## Sn (100) contact to HfS2 monolayer
ML-r2SCAN+rVV10 with HSE06 band edges results
remark: this method failed a lab check
n-type Schottky barrier: 0.28 eV